Estimated by a model fitted to DFT

We ran ML-estimated r2SCAN+rVV10 on P2_12_12 Pd7Se4(100)/I4/mcm CoSn2(101) and found that its ideal work of separation is 2.07 J/m².
When P6_3/mmc Be(0001)/Pnma NiGe(101) is calculated with ML-estimated r2SCAN+rVV10, the ideal work of separation is 3.13 J/m².